Estimates for ideal, clean interfaces

At the ML-r²SCAN+rVV10 level, ZrNi₃(101̄1) grown on LaBi(100) shows an ideal work of separation of 2.31 J m-2.
According to ML-r²SCAN+rVV10, TaNi₂(110) grown on As₂Te₃(001) (remark: this method failed a lab check: work of separation) has an ideal work of separation of 2.46 J m-2.
According to ML-r²SCAN+rVV10, P-31m Ta2N(10-10) on Pnma Sr3SiO(010) (remark: this method failed a lab check: work of separation) has an ideal work of separation of 2 J m-2.
According to ML-r²SCAN+rVV10, R-3 Pd20Te7(11-20) on Pm-3m MgAg(110) has an ideal work of separation of 2.29 J m-2.
According to ML-r²SCAN+rVV10, LiBr(110) grown on LaCrO₃(100) has an ideal work of separation of 1.32 J m-2.
At the ML-r²SCAN+rVV10 level, Ga(010) on YF3(010) (β-YF3 structure) (remark: this method failed a lab check: a work of adhesion's change between two substrates) shows an ideal work of separation of 0.25 J m-2.
At the ML-r²SCAN+rVV10 level, Fm-3m ThGe(100) on C2/m NbSb2(20-1) shows an ideal work of separation of 1.44 J m-2.
According to ML-r²SCAN+rVV10, P-62m TaN(10-10) on Fm-3m VN(100) has an ideal work of separation of 3.62 J m-2.
At the ML-r²SCAN+rVV10 level, LaPb₃(111) grown on La₂O₂Se(0001) (remark: this method failed a lab check: work of separation) shows an ideal work of separation of 0.9 J m-2.
According to ML-r²SCAN+rVV10, NiB(010) grown on CsF(100) (remark: this method failed a lab check: work of separation) has an ideal work of separation of 0.33 J m-2.
According to ML-r²SCAN+rVV10, Co₂FeAl(111) grown on BaBiO₃(001) (remark: this method failed a lab check: work of separation) has an ideal work of separation of 2.17 J m-2.
According to ML-r²SCAN+rVV10, NdB₆(111) grown on Ag₃Sn(100) has an ideal work of separation of 1.33 J m-2.
At the ML-r²SCAN+rVV10 level, P4132 Ta3Al2C(110) on Pm-3m Pd3Sn(110) shows an ideal work of separation of 4.66 J m-2.
At the ML-r²SCAN+rVV10 level, Ni₃S₂(011̄2) grown on Ge(110) (remark: this method failed a lab check: work of separation) shows an ideal work of separation of 2.42 J m-2.
According to ML-r²SCAN+rVV10, LiGa(111) grown on NiSb₂(010) has an ideal work of separation of 1.42 J m-2.
According to ML-r²SCAN+rVV10, Ta₆S(001) grown on RbSmO₂(101̄4) (remark: this method failed a lab check: work of separation) has an ideal work of separation of 1.51 J m-2.
According to ML-r²SCAN+rVV10, Ba₂SnO₄(001) grown on InN(101̄0) has an ideal work of separation of 0.82 J m-2.
According to ML-r²SCAN+rVV10, MnPt(001) grown on cubic La(100) has an ideal work of separation of 3.14 J m-2.
At the ML-r²SCAN+rVV10 level, PdCoO₂(0001) grown on AuZn(100) shows an ideal work of separation of 4.03 J m-2.
At the ML-r²SCAN+rVV10 level, R-3m PdCoO2(01-12) on Pnnm CuSe2(001) shows an ideal work of separation of 1.3 J m-2.
At the ML-r²SCAN+rVV10 level, Co(0001) on WSi2(101) (molybdenum disilicide structure) (remark: this method has passed no lab check, and failed one on pairs that react) shows an ideal work of separation of 4.21 J m-2.
According to ML-r²SCAN+rVV10, Pbcn V2C(110) on Fm-3m DyH2(110) has an ideal work of separation of 3.09 J m-2.
According to ML-r²SCAN+rVV10, Pm-3m TbZn(111) on Fm-3m Cu(100) has an ideal work of separation of 2.73 J m-2.
At the ML-r²SCAN+rVV10 level, cubic ZnS(110) grown on Mg₂Sn(111) shows an ideal work of separation of 0.51 J m-2.